These calculated values have been blurred a little, so none is exact

HfO2 in Pca21, Zr_Hf substitutional defect as a nearest neighbour of one O atom in an interstitial position by approximate HSE06 (remark: the host may rearrange around Zr_Hf–O_i(+2)) -> transition level for +2/0 relative to the VBM 0.87 eV